Machine-learning estimates, not calculations

At the surrogate HSE06 hybrid DFT level, the Zr(Hf)–Mn(i) pair in baddeleyite-type HfO2 shows a complex binding energy (Fermi level at the host's own trapped hole's level, energy cost of separating the pair) of -0.5 eV.